# ML estimates (not simulated directly)

[ML-r²SCAN+U+rVV10 and HSE06] Sr₃La₂O₅Br₂ [I4/mmm, #139]: highest polar longitudinal frequency = 605 cm-1
[ML-r²SCAN+U and HSE06] Ca₂SbVO₆ [P2₁/c, #14]: highest polar longitudinal frequency = 745 cm-1
[ML-DFT (r2SCAN)] magnesium pyrosulfate (MgS₂O₇) [P-1, #2]: highest polar longitudinal frequency = 1383 cm-1
[ML-r²SCAN and r²SCAN+rVV10] rubidium antimonide (Rb₃Sb) [C2, #5]: highest polar longitudinal frequency = 122 cm-1
[ML-r²SCAN+rVV10 and r²SCAN] Bi₃Sb₅Te₉S₄ [Ama2, #40]: highest polar longitudinal frequency = 257 cm-1
[ML-DFT (r2SCAN)] K2Li4P3H6N9 [P42/m]: highest polar longitudinal frequency = 3376 cm-1
[ML-DFT (r2SCAN)] La8AlS6N5 [C2221]: highest polar longitudinal frequency = 628 cm-1
[ML-DFT (r2SCAN)] ZnSi₂Ag₄HgSe₈ [R3m, #160]: highest polar longitudinal frequency = 445 cm-1
[ML-r²SCAN+rVV10 and r²SCAN] LiNdTe₂ [R-3m, #166]: highest polar longitudinal frequency = 252 cm-1
[ML-r²SCAN and HSE06] LaGaRhO₆ [P-31c, #163]: highest polar longitudinal frequency = 682 cm-1
[ML-DFT (r2SCAN)] LaNbRh2Bi2 [Pmn21]: highest polar longitudinal frequency = 224 cm-1
[ML-r²SCAN+rVV10 and r²SCAN] AgInSiS4 [P-1]: highest polar longitudinal frequency = 571 cm-1
[ML-r²SCAN+rVV10 and r²SCAN] Nd₂Mg₃SnS₇ [P-1, #2]: highest polar longitudinal frequency = 371 cm-1
[ML-DFT (r2SCAN)] zirconium oxysulfate (ZrO(SO₄)) [C2/c, #15]: highest polar longitudinal frequency = 1287 cm-1
[ML-DFT (r2SCAN)] C₉H₂₀N₂O₄ [Cmc2₁, #36]: highest polar longitudinal frequency = 3392 cm-1
[ML-DFT (r2SCAN)] K₃La₆Rh₇S₂₁ [Cmc2₁, #36]: highest polar longitudinal frequency = 396 cm-1
[ML-DFT (r2SCAN)] BaGeB2Te6 [P21/m]: highest polar longitudinal frequency = 652 cm-1
[ML-DFT (r2SCAN)] KNaTiF₆ [Pbcm, #57]: highest polar longitudinal frequency = 699 cm-1
[ML-DFT (r2SCAN)] Ca₅Ir₂O₉ [P321, #150]: highest polar longitudinal frequency = 671 cm-1
[ML-DFT (r2SCAN)] aluminium tantalate (AlTaO₄) [P4₂/n, #86]: highest polar longitudinal frequency = 945 cm-1
[ML-DFT (r2SCAN)] K3AuP4 [P-62m]: highest polar longitudinal frequency = 455 cm-1
[ML-r²SCAN+U and HSE06] CsNiOF3 [Pbam]: highest polar longitudinal frequency = 1148 cm-1
[ML-DFT (r2SCAN)] KCd12Si4O18(SO4)2F [R-3m]: highest polar longitudinal frequency = 1146 cm-1
[ML-DFT (r2SCAN)] Tl2InAlSeS3 [P1]: highest polar longitudinal frequency = 454 cm-1